- intermetallic RhInSn [F-43m]: ML-r2SCAN meta-GGA elastic constant (C11) 157 GPa
- intermetallic Zr8Mg [I4/mmm]: ML-r2SCAN meta-GGA elastic constant (C11) 131 GPa
- intermetallic LaYAgCo [P4mm]: ML-r2SCAN meta-GGA elastic constant (C11) 103 GPa
- intermetallic FePd4Pt5 [Cmmm]: ML-r2SCAN meta-GGA elastic constant (C11) 310 GPa
- intermetallic HfNi4Au [F-43m]: ML-r2SCAN meta-GGA elastic constant (C11) 330 GPa
- Sc2CrSnO8 [Pmma]: ML-r2SCAN meta-GGA elastic constant (C11) 398 GPa
- ZnGa2Te2S2 [C2]: ML-r²SCAN+rVV10 and r²SCAN elastic constant (C11) 72 GPa
- Ga8Fe3B5 (gallium iron boride) [Pmmm]: ML-r2SCAN meta-GGA elastic constant (C11) 241 GPa
- intermetallic PtTa3Rh4 [P4/mmm]: ML-r2SCAN meta-GGA elastic constant (C11) 371 GPa
- MgAl2TiO6 (magnesium aluminum titanium oxide) [P1]: ML-r2SCAN meta-GGA elastic constant (C11) 397 GPa
- Sr2CaCuRu2 [R-3m]: ML-r2SCAN meta-GGA elastic constant (C11) 96 GPa
- GdScB (gadolinium scandium boride) [P-62m]: ML-r2SCAN meta-GGA elastic constant (C11) 129 GPa
- As8PtGe2 [C2/m]: ML-r2SCAN meta-GGA elastic constant (C11) 98 GPa
- VIrSe4 [Cm]: ML-r²SCAN+rVV10 elastic constant (C11) 63 GPa
- Sr2AgGe2PdO9 [P-1]: ML-r2SCAN meta-GGA elastic constant (C11) 141 GPa
- Yb2Mg2Sb3 [C2/m]: ML-r²SCAN+rVV10 elastic constant (C11) 83 GPa
- AgCr2F8 (silver chromium fluoride) [P21/c]: ML-r2SCAN meta-GGA elastic constant (C11) 74 GPa
- Ga11O15Sb [P1]: ML-r2SCAN meta-GGA elastic constant (C11) 162 GPa
- Mg2Ga2O5 (magnesium gallium oxide) [P-1]: ML-r2SCAN meta-GGA elastic constant (C11) 287 GPa
- YAlGaTe4 [P4122]: ML-r2SCAN meta-GGA elastic constant (C11) 61 GPa
- intermetallic Y2FePt3Mg4 [P-4m2]: ML-r2SCAN meta-GGA elastic constant (C11) 112 GPa
- P2Te [P-3m1]: ML-r²SCAN+rVV10 elastic constant (C11) 128 GPa
- Ag5Si (silver silicide) [Cmmm]: ML-r2SCAN meta-GGA elastic constant (C11) 128 GPa
- Ca6Ag2Zn [Fmmm]: ML-r2SCAN meta-GGA elastic constant (C11) 48 GPa
- TiVAl4B12 (titanium vanadium aluminum boride) [P6mm]: ML-r2SCAN meta-GGA elastic constant (C11) 548 GPa
- intermetallic SnNi5Zn7 [Imm2]: ML-r2SCAN meta-GGA elastic constant (C11) 224 GPa
- Sc3NaO (scandium sodium oxide) [Pmmm]: ML-r2SCAN meta-GGA elastic constant (C11) 97 GPa
- Nd2Mo2Se7 [R-3m]: ML-r²SCAN+U elastic constant (C11) 113 GPa
- Y2VIn2Te3S4 [C2]: ML-r²SCAN+rVV10 elastic constant (C11) 82 GPa
- intermetallic ZrNi4 [C2/m]: ML-r2SCAN meta-GGA elastic constant (C11) 309 GPa
- BaCaLa2Te4 [P2/m]: ML-r²SCAN+rVV10 elastic constant (C11) 75 GPa
- Na4IrSbO6 [C2]: ML-r2SCAN meta-GGA elastic constant (C11) 218 GPa